Estimates from a network trained on simulations for possibly hypothetical materials (not simulated directly):

ML-r2SCAN+rVV10 run on glassy 75.8SiO2–18B2O3–6.2Li2O (mol%) (remark: a learned potential made the glass) finished: density = 2.14 g/cm³
ML-r2SCAN+rVV10 run on amorphous Nb51Si24Zr16Mg9 oxide (remark: a learned potential made the glass) finished: density = 4.01 g/cm³
ML-r2SCAN+rVV10 run on glassy Ge27S26Sb37Te10 (remark: a learned potential made the glass) finished: density = 4.98 g/cm³
ML-r2SCAN+rVV10 run on glassy 75.4Ga2O3–24.6TiO2 (mol%) (remark: a learned potential made the glass) finished: density = 5.01 g/cm³
ML-r2SCAN+rVV10 run on glassy 44.9Ta2O5–55.1TiO2 (mol%) (remark: a learned potential made the glass) finished: density = 6.45 g/cm³
ML-r2SCAN+rVV10 run on amorphous W80Te20 oxynitride with 39% N (remark: a learned potential made the glass) finished: density = 6.96 g/cm³
ML-r2SCAN+rVV10 run on amorphous Zr46C44Al10 oxide (remark: a learned potential made the glass) finished: density = 4.22 g/cm³
ML-r²SCAN run on amorphous W58Ta42 (remark: a learned potential made the glass) finished: density = 16.53 g/cm³
ML-r2SCAN+rVV10 run on glassy Si0.76B0.24O0.901N0.653 (remark: a learned potential made the glass) finished: density = 2.45 g/cm³
ML-r2SCAN+rVV10 run on glassy 56SnO2–26HfO2–12SiO2–6WO3 (mol%) (remark: a learned potential made the glass) finished: density = 6.76 g/cm³
ML-r2SCAN+rVV10 run on amorphous Sn33In26Mg21Ge20 oxide (remark: a learned potential made the glass) finished: density = 5.74 g/cm³
ML-r2SCAN+rVV10 run on glassy Sb47Ge20Te33 (remark: a learned potential made the glass) finished: density = 5.89 g/cm³
ML-r2SCAN+rVV10 run on amorphous Si62Sr25Ba13 oxide (remark: a learned potential made the glass) finished: density = 3.48 g/cm³
ML-r²SCAN run on amorphous Co77B19Ti4 (remark: a learned potential made the glass) finished: density = 8.21 g/cm³
ML-r2SCAN+rVV10 run on amorphous Ta83Fe17 oxide (remark: a learned potential made the glass) finished: density = 7.33 g/cm³
ML-r2SCAN+rVV10 run on amorphous Ti75Al11Co8Hf6 oxide (remark: a learned potential made the glass) finished: density = 4.36 g/cm³